Surrogate-model predictions for materials that may not exist (not first-principles results):

ML-r2SCAN+U+rVV10 run on CrC4O4F6 (#2) (remark: without LO-TO splitting) finished: top zone-centre optical mode = 1669 1/cm
ML-r²SCAN run on GePd3O8 (R-3m) (remark: without LO-TO splitting) finished: top zone-centre optical mode = 622 1/cm
ML-r²SCAN run on WSr3N4 (#31) (remark: without LO-TO splitting) finished: top zone-centre optical mode = 887 1/cm
ML-r2SCAN+rVV10 run on K18Li2Mg2Al3Sb11 (P-1) (remark: without LO-TO splitting) finished: top zone-centre optical mode = 410 1/cm